Note: every value here is a machine-learned estimate of the named method's result; none was calculated or measured. Some random noise has been added.

ML-predicted HSE06 predicts the binding energy (positive if bound) for neutral defects for vanadium on Si's site next to interstitial Co in diamond cubic Si (Fd-3m) to be 1.7 eV.
Our ML-predicted HSE06 estimate of the association energy (positive means attraction) for neutral defects for a vacancy of Ge next to La on Ge's site in diamond-cubic Ge (Fd-3m) is 3.0 eV.
For Nb on Ge's site next to O on Ge's site in diamond-cubic Ge (Fd-3m), the E_b for neutral defects (positive means attraction) at the ML-predicted HSE06 level of theory is 2.7 eV.
Result for a cluster of two P and two Al substituted next to a vacancy in diamond-cubic Ge (Fd-3m), ML-predicted HSE06 level, full dissociation energy (cost of separating the cluster into a vacancy and individual dopants, all neutral): 3.8 eV.
The ML-predicted HSE06 result for the attachment energy (one extra neutral interstitial joining a neutral cluster, positive if bound) of the N_i defect added to a vacancy decorated with four Mg on adjacent substitutional sites in silicon (Si) is 3.0 eV.
ML-predicted HSE06 predicts the pair binding energy (neutral defects, > 0 is attractive) for interstitial Au next to interstitial Zn in diamond-cubic Ge (Fd-3m) to be about 1.4 eV.
Modelling the complex formed by a substitutional arsenic atom and a platinum interstitial in diamond-cubic germanium with ML-predicted HSE06, one finds that the E_b (isolated defects minus complex) for neutral pair from neutral constituents is 0.5 eV.
For Au at an interstitial site neighboring vanadium at an interstitial site in germanium, the binding energy (positive if they attract) (between neutral defects) at the ML-predicted HSE06 level of theory is 1.17 eV.
The ML-predicted HSE06 number for the stepwise interstitial binding energy of interstitial Zn attached to a monovacancy with three N substituted in its first shell in diamond cubic Si (Fd-3m) (remark: all defects neutral) is about 3.2 eV.
The entry for the dopant-decorated vacancy Sb2InV in germanium (remark: all defects neutral) records the ML-predicted HSE06 total cluster binding energy as 4.2 eV.
Entry for S on Si's site next to interstitial O in zinc-blende SiGe (F-43m, an ordered alloy): ML-predicted HSE06 binding energy Eb for neutral defects (energy released on pairing) = about 0.8 eV.
With exchange and correlation described by ML-predicted HSE06, the interstitial-to-cluster binding energy for an extra vanadium atom between lattice sites attached to a complex of one vacancy and four Mg on adjoining lattice sites in diamond-cubic Ge (Fd-3m) (remark: all defects neutral) is 2.3 eV.
